Surrogate-model predictions

Calculations on R-3c NaNO3(10-11) on I41/a CaZnF4(001) with ML-r²SCAN+rVV10 yield an ideal work of separation (W_sep) of 0.5 J/m².
With ML-r²SCAN+rVV10, we obtain for orthorhombic Sb₂S₃(101) grown on tetragonal InGaP₂(001) [zincblende (100)] an ideal work of separation (W_sep) of 0.5 J/m².
With ML-r²SCAN+rVV10, we obtain for hexagonal Pd₂Ge(112̄1) grown on CsCl-type YbPd(111) an ideal work of separation (W_sep) of 2.7 J/m².
Calculations on Pm-3m SrTl(110) on Fm-3m PtSn2(110) with ML-r²SCAN+rVV10 yield an ideal work of separation (W_sep) of 1.5 J/m².
Calculations on F-43m InP(110) on P42/mnm MgH2(110) with ML-r²SCAN+rVV10 yield an ideal work of separation (W_sep) of 0.6 J/m².
Calculations on tetragonal Cs₂HgO₂(001) grown on cubic Ge(110) with ML-r²SCAN+rVV10 yield an ideal work of separation (W_sep) of 0.3 J/m².
With ML-r²SCAN+rVV10, we obtain for cubic LaRh₂(110) grown on cubic LaMg(110) an ideal work of separation (W_sep) of 3 J/m².
Calculations on hexagonal MoP(0001) grown on tetragonal KAgO(101) with ML-r²SCAN+rVV10 (remark: this method failed a lab check: work of separation) yield an ideal work of separation (W_sep) of 1 J/m².
Calculations on 3C-Ag(111) grown on cubic Ar(100) with ML-r²SCAN+rVV10 (remark: this method failed a lab check: work of separation) yield an ideal work of separation (W_sep) of 0.2 J/m².
With ML-r²SCAN+rVV10, we obtain for monoclinic Ni₃Sn₄(100) grown on cubic SrPd₂(100) an ideal work of separation (W_sep) of 2.3 J/m².
Calculations on tetragonal TaO₂(110) grown on cubic YPo(100) with ML-r²SCAN+rVV10 yield an ideal work of separation (W_sep) of 1.1 J/m².
With ML-r²SCAN+rVV10, we obtain for P-3m1 Zr5Te6(11-20) on Pm-3m SrZrO3(110) (remark: this method failed a lab check: work of separation) an ideal work of separation (W_sep) of 1.7 J/m².
Calculations on cubic Ir(111) grown on tetragonal TaP(101) with ML-r²SCAN+rVV10 yield an ideal work of separation (W_sep) of 4.6 J/m².
Calculations on CsCl-type ErMg(111) grown on B2 TmTl(110) with ML-r²SCAN+rVV10 yield an ideal work of separation (W_sep) of 2.1 J/m².
Calculations on cubic FeNi₃(110) grown on hexagonal Hf₅Ge₃(101̄0) with ML-r²SCAN+rVV10 yield an ideal work of separation (W_sep) of 4.1 J/m².
Calculations on R-3c Cr2O3(0001) on F-43m InAs(111)A with ML-r²SCAN+rVV10 yield an ideal work of separation (W_sep) of 1 J/m².
With ML-r²SCAN+rVV10, we obtain for AlB2-type ThNi₂(101̄1) grown on tetragonal NbAs(101) an ideal work of separation (W_sep) of 3 J/m².
Calculations on hexagonal Ti(101̄0) grown on hexagonal WC(101̄0) with ML-r²SCAN+rVV10 yield an ideal work of separation (W_sep) of 6 J/m².
With ML-r²SCAN+rVV10, we obtain for tetragonal CoSn₂(101) grown on tetragonal KAlF₄(001) (remark: this method failed a lab check: work of separation) an ideal work of separation (W_sep) of 0.2 J/m².
Calculations on sillenite-type Bi₁₂SiO₂₀(100) grown on cubic Rb₂SnCl₆(100) with ML-r²SCAN+rVV10 yield an ideal work of separation (W_sep) of 0.3 J/m².
Calculations on orthorhombic TiGe₂(010) grown on orthorhombic MgB₄(100) with ML-r²SCAN+rVV10 (remark: this method failed a lab check: work of separation) yield an ideal work of separation (W_sep) of 1.4 J/m².
With ML-r²SCAN+rVV10, we obtain for orthorhombic PdSi(111) grown on CrSi2-type NbGe₂(101̄0) an ideal work of separation (W_sep) of 2.6 J/m².
With ML-r²SCAN+rVV10, we obtain for monoclinic BiVO₄(010) grown on monoclinic La₂SiO₅(100) an ideal work of separation (W_sep) of 1.1 J/m².
With ML-r²SCAN+rVV10, we obtain for Pm-3m CsPbCl3(100) on Pnma SrZnO2(001) an ideal work of separation (W_sep) of 1.2 J/m².
With ML-r²SCAN+rVV10, we obtain for face-centered cubic Al(100) grown on hexagonal LaGa₂(101̄1) an ideal work of separation (W_sep) of 2 J/m².
With ML-r²SCAN+rVV10, we obtain for cubic PdCu₃(110) grown on cubic FeRh(110) an ideal work of separation (W_sep) of 3.5 J/m².
With ML-r²SCAN+rVV10, we obtain for MgF₂(110) (rutile structure) with a W(110) overlayer (remark: this method failed a lab check: a work of adhesion's change between two substrates) a separation work of 0.8 J/m².
With ML-r²SCAN+rVV10, we obtain for pyrite-type PdAs₂(100) grown on hexagonal Tm(101̄1) an ideal work of separation (W_sep) of 3.3 J/m².
Calculations on tetragonal FePt(001) grown on cubic LaPd₃(110) with ML-r²SCAN+rVV10 yield an ideal work of separation (W_sep) of 3.4 J/m².
With ML-r²SCAN+rVV10, we obtain for Fm-3m KCl(100) on F-43m SiC(100) an ideal work of separation (W_sep) of 0.6 J/m².
With ML-r²SCAN+rVV10, we obtain for HfSi(210) (FeB structure) with a Zn(0001) overlayer (remark: this method has passed no lab check, and failed one on pairs that react) a separation work of 1.9 J/m².
Calculations on rock-salt ThGe(100) grown on cubic Tl₂PtCl₆(100) with ML-r²SCAN+rVV10 (remark: this method failed a lab check: work of separation) yield an ideal work of separation (W_sep) of 0.6 J/m².